Dy<sub>3</sub>Bi<sub>3</sub>Te<sub>4</sub>Se<sub>4</sub> (space group No. 87) by ML-r²SCAN, quasi-harmonic to first order => average linear CTE at room temperature (r2SCAN) 15.1 ×10⁻⁶ K⁻¹
YZn<sub>3</sub>Ni<sub>5</sub>Ir<sub>6</sub> (space group No. 74) by ML-r²SCAN, quasi-harmonic to first order => average linear CTE at room temperature (r2SCAN) 9.3 ×10⁻⁶ K⁻¹
Al<sub>2</sub>Si<sub>4</sub>AgAu (space group No. 89) by ML-r²SCAN, quasi-harmonic to first order => average linear CTE at room temperature (r2SCAN) 9.3 ×10⁻⁶ K⁻¹
Mg4Al6O12S (space group I-43m) by ML-r²SCAN => direction-averaged coefficient of linear thermal expansion (CLTE) at room temperature 2.0 ×10⁻⁶ K⁻¹
Ta4AgSe2 (space group I4/mmm) by ML-r²SCAN+rVV10, quasi-harmonic to first order => average linear CTE at room temperature (r2SCAN) 10.1 ×10⁻⁶ K⁻¹
SrCaGdSi2 (space group P4/nmm) by ML-r²SCAN, quasi-harmonic to first order => average linear CTE at room temperature (r2SCAN) 12.8 ×10⁻⁶ K⁻¹
MnNb<sub>15</sub>O<sub>11</sub> (space group No. 123) by ML-r²SCAN, quasi-harmonic to first order => average linear CTE at room temperature (r2SCAN) 6.4 ×10⁻⁶ K⁻¹
HSi (space group No. 191) by ML-r²SCAN => direction-averaged coefficient of linear thermal expansion (CLTE) at room temperature 16.3 ×10⁻⁶ K⁻¹
PdRuO<sub>4</sub> (space group No. 14) by ML-r²SCAN, quasi-harmonic to first order => average linear CTE at room temperature (r2SCAN) 4.9 ×10⁻⁶ K⁻¹
Na2Mg7 (space group P-3m1) by ML-r²SCAN+rVV10, quasi-harmonic to first order => average linear CTE at room temperature (r2SCAN) 25.9 ×10⁻⁶ K⁻¹
Zr4TaB4 (space group I4/m) by ML-r²SCAN, quasi-harmonic to first order => average linear CTE at room temperature (r2SCAN) 6.0 ×10⁻⁶ K⁻¹
V<sub>2</sub>Cd<sub>2</sub>Sn<sub>5</sub>O<sub>9</sub> (space group No. 213) by ML-r²SCAN, quasi-harmonic to first order => average linear CTE at room temperature (r2SCAN) 8.9 ×10⁻⁶ K⁻¹
MgCu (space group No. 123) by ML-r²SCAN, quasi-harmonic to first order => average linear CTE at room temperature (r2SCAN) 20.0 ×10⁻⁶ K⁻¹
Zn<sub>2</sub>Fe<sub>2</sub>SnTe<sub>2</sub>Se<sub>6</sub> (space group No. 14) by ML-r²SCAN+rVV10, quasi-harmonic to first order => average linear CTE at room temperature (r2SCAN) 10.4 ×10⁻⁶ K⁻¹
Zr<sub>3</sub>GaN (space group No. 63) by ML-r²SCAN => direction-averaged coefficient of linear thermal expansion (CLTE) at room temperature 7.2 ×10⁻⁶ K⁻¹
Ba2B5O9Cl (space group Pnn2) by ML-r²SCAN, quasi-harmonic to first order => average linear CTE at room temperature (r2SCAN) 9.5 ×10⁻⁶ K⁻¹
Ga<sub>3</sub>S<sub>4</sub> (space group No. 2) by ML-r²SCAN+rVV10 => direction-averaged coefficient of linear thermal expansion (CLTE) at room temperature 12.5 ×10⁻⁶ K⁻¹
Hf<sub>3</sub>RuCu<sub>2</sub> (space group No. 123) by ML-r²SCAN, quasi-harmonic to first order => average linear CTE at room temperature (r2SCAN) 8.8 ×10⁻⁶ K⁻¹
NaLa<sub>5</sub>Se<sub>8</sub> (space group No. 82) by ML-r²SCAN+rVV10, quasi-harmonic to first order => average linear CTE at room temperature (r2SCAN) 14.7 ×10⁻⁶ K⁻¹
BiAlO<sub>3</sub> (space group No. 54) by ML-r²SCAN, quasi-harmonic to first order => average linear CTE at room temperature (r2SCAN) 4.5 ×10⁻⁶ K⁻¹
Hf<sub>12</sub>GaSn<sub>3</sub>Ir<sub>4</sub>Ru<sub>12</sub> (space group No. 99) by ML-r²SCAN, quasi-harmonic to first order => average linear CTE at room temperature (r2SCAN) 6.8 ×10⁻⁶ K⁻¹
ordered Sr<sub>0.5</sub>Ca<sub>0.5</sub>Hf<sub>0.5</sub>Ti<sub>0.5</sub>O<sub>3</sub> (space group No. 1) by ML-r²SCAN+rVV10, quasi-harmonic to first order => average linear CTE at room temperature (r2SCAN) 8.7 ×10⁻⁶ K⁻¹
PbAu<sub>8</sub>O<sub>14</sub> (space group No. 164) by ML-r²SCAN, quasi-harmonic to first order => average linear CTE at room temperature (r2SCAN) 7.2 ×10⁻⁶ K⁻¹
KYRuH<sub>6</sub> (space group No. 5) by ML-r²SCAN => direction-averaged coefficient of linear thermal expansion (CLTE) at room temperature 18.2 ×10⁻⁶ K⁻¹